| Compound | Symmetry | Functional | Resistivity × MFP along the best axis [×10⁻¹⁶ Ω m²] |
|---|---|---|---|
| Sr6Ca6AlInAg2 | P2/c | ML-r2SCAN | 35 |